ML estimates (not simulated directly):

[an ML model of the study of adsorption in HSE06+D4 (starting from r²SCAN's structures)] calcium molybdenum oxide Ca3MoO6 (P2_1/c), (100) face: H* adsorption energy ΔE_ads (hybrid DFT, HSE06+D4) = -1.18 eV
[an ML model of the study of adsorption in HSE06 (starting from r²SCAN's structures)] BC24P7Zr32 (P4/mmm), (001) face: nitrogen adsorption energy calculated with the HSE06 hybrid functional = -0.83 eV